Estimates for ideal, clean interfaces

estimated r²SCAN+rVV10 gives hexagonal MoN(11-20) on top of B2 TiRe(111) a work of separation of 4.5 J/m².

estimated r²SCAN+rVV10 gives fcc Pd(111) on top of body-centered tetragonal In(101) a work of separation of 3.24 J/m².

estimated r²SCAN+rVV10 gives cubic Tl2PtCl6(111) on top of trigonal BaZnO2(10-10) a work of separation of 0.57 J/m².

estimated r²SCAN+rVV10 predicts that chalcopyrite AgAlTe2(101) on top of trirutile MgSb2O6(001) has a work of separation of 1.62 J/m².

estimated r²SCAN+rVV10 predicts that cubic VH2(110) on top of MAX-phase Zr2InN(0001) has a work of separation of 3.67 J/m².

estimated r²SCAN+rVV10 predicts that NiAl(110) on top of V-terminated V3Si(111) (remark: this method has passed no lab check, and failed one on pairs that react) has a work of separation of 3.59 J/m².

estimated r²SCAN+rVV10 gives tetragonal PrOI(001) on top of orthorhombic CuSbS2(001) a work of separation of 0.21 J/m².

estimated r²SCAN+rVV10 predicts that cubic MgAg(111) on top of CsCl-type NdHg(111) has a work of separation of 1.86 J/m².